These calculated values have been blurred a little, so none is exact

wurtzite AlN, Li_Al-Zn_Al complex by approximate HSE06 → transition level above valence band (+1/0) 0.1 eV